Crystal & Space group & Functional & Surface energy [J/m²] \\
\hline
AgPd$_{2}$Au$_{3}$ (10$\bar{1}$2) surface & P6/mmm, no. 191 & ML-r2SCAN & 1.17 \\
YThCo$_{2}$ (0 0 1) surface & P4/nbm, no. 125 & ML-r2SCAN & 1.03 \\